Estimates for ideal, clean interfaces

compound & method & work of separation (WoS) [J/m2] \\
\hline
Pna21 CdP2(100) on R-3c Ga2O3(01-12) & estimated r2SCAN+rVV10 & 1.06 \\